These calculated values have been blurred a little, so none is exact

Task: estimate the approximate HSE06 result for substitutional C on the O site with a single Lu atom replacing Hf as its nearest neighbour in monoclinic HfO2 (P21/c).
Answer: binding energy (positive if they attract) (C_O(+1) + Lu_Hf(-1) → C_O–Lu_Hf(0)) 0.58 eV